Surrogate-model predictions

| Compound | Theory | Remark | Work of separation [J/m²] |
|---|---|---|---|
| Cr2AlC (0001)/RuP2 (001) junction | estimated r²SCAN+rVV10 | this method failed a lab check: work of separation | 4.6 |
| K2S (111)/ZnSiO3 (100) junction | estimated r²SCAN+rVV10 | - | 1.2 |
| Pm-3m TmMg(100) on P6/mmm BaAg5(11-21) | estimated r²SCAN+rVV10 | - | 2.2 |
| SnO2 (100)/InGaP2 (112) [zincblende (110)] junction | estimated r²SCAN+rVV10 | - | 1.2 |
| Ag (110)/KMgH3 (100) junction | estimated r²SCAN+rVV10 | this method failed a lab check: work of separation | 0.7 |
| TiAl (101) in contact with MgB-ended MgB2 (10−14) (aluminium diboride structure) | estimated r²SCAN+rVV10 | this method has passed no lab check, and failed one on pairs that react | 2.7 |
| PrMg2 (110)/MgCl2 (0001) junction | estimated r²SCAN+rVV10 | this method failed a lab check: work of separation | 0.3 |
| HfSi (210)/BiGaO3 (100) junction | estimated r²SCAN+rVV10 | this method failed a lab check: work of separation | 1.9 |
| Pmn21 Cu2MgSiSe4(010) on P-3m1 La2O3(0001) | estimated r²SCAN+rVV10 | - | 0.7 |
| Fm-3m Pt(110) on P-4m2 InGaAs2(112) [zincblende (110)] | estimated r²SCAN+rVV10 | this method failed a lab check: work of separation | 3 |
| V3Ge (100)/ThRh3 (100) junction | estimated r²SCAN+rVV10 | - | 5.5 |
| NaCl (110)/AlF3 (10-14) junction | estimated r²SCAN+rVV10 | - | 0.7 |
| LaCd (110)/ErMg (110) junction | estimated r²SCAN+rVV10 | - | 2.1 |
| Hf5Ge3 (0001)/BaMg2As2 (0001) junction | estimated r²SCAN+rVV10 | this method failed a lab check: work of separation | 2.3 |
| Pbam PbZrO3(001) on P63/mmc InGaO3(11-20) | estimated r²SCAN+rVV10 | - | 2.1 |
| SrTiO3 (110)/KF (100) junction | estimated r²SCAN+rVV10 | - | 0.4 |